These calculated values have been blurred a little, so none is exact

approximate HSE06 hybrid DFT gives the complex formed by nitrogen replacing oxygen and nitrogen replacing oxygen in theta-aluminum oxide a charge-state transition level (0/+2) referenced to the VBM of 0.7 eV.
approximate HSE06 hybrid DFT predicts that the complex formed by oxygen replacing carbon and a carbon-site vacancy in 3C-silicon carbide has an E_bind for O(C)^0 + V(C)^0 ⇌ (O(C)–V(C))^0 (> 0 is attractive) of 1.91 eV.
approximate HSE06 hybrid DFT gives Al on Ga's site next to Be on Ga's site in β-Ga2O3 (space group C2/m) an E_bind for Al(Ga)^0 + Be(Ga)^0 ⇌ (Al(Ga)–Be(Ga))^0 (> 0 is attractive) of -0.37 eV.
approximate HSE06 hybrid DFT gives C on Ga's site next to interstitial H in wurtzite GaN (space group P63mc) an E_bind for C(Ga)^+1 + H(i)^+1 ⇌ (C(Ga)–H(i))^+2 (> 0 is attractive) of 2.13 eV.
approximate HSE06 hybrid DFT gives the complex formed by carbon replacing oxygen and nitrogen replacing oxygen in o-hafnia (space group Pca21) a charge-state transition level (-3/-1) referenced to the VBM of 4.14 eV.
approximate r2SCAN meta-GGA predicts that P migration by the interstitial mechanism in ZrSiO4 (space group I41/amd) (zircon-type, charge +5) (remark: r2SCAN's barrier changed by -0.30 eV from the smaller supercell to the larger, so it may not be converged in the cell's size; In r2SCAN a form with the displaced host atom further from the guest, or the host further rearranged, lies up to 0.6 eV below the lowest compact form) has a migration barrier height along [0 0 1] of 0.88 eV.
approximate r2SCAN meta-GGA gives Sn(i) diffusion in bulk 2H-molybdenum disulphide (doubly positive) (remark: r2SCAN's barrier changed by -0.30 eV from the smaller supercell to the larger, so it may not be converged in the cell's size) an energy barrier for migration within the (0 0 1) plane of 1.35 eV.
approximate r2SCAN meta-GGA gives As migration by the interstitial mechanism in ZnSe (space group F-43m) (zinc-blende, charge +1) an energy barrier for three-dimensional migration of 0.96 eV.
approximate HSE06 hybrid DFT gives the complex formed by a substitutional bismuth impurity and a substitutional platinum impurity in Si (silicon) (remark: Bi_Si–Pt_Si(-1) has rearranged away from the named sites; Bi_Si–Pt_Si(-2) has rearranged away from the named sites; at or just beyond a band edge in HSE06) a charge-state transition level (-2/-1) referenced to the VBM of 1.37 eV.